Surrogate-model predictions

monoclinic HfO2 (space group P21/c), substitutional sodium on the hafnium sublattice next to zirconium replacing a hafnium atom; estimated HSE06; fixed-charge binding energy (q = +1): -0.1 eV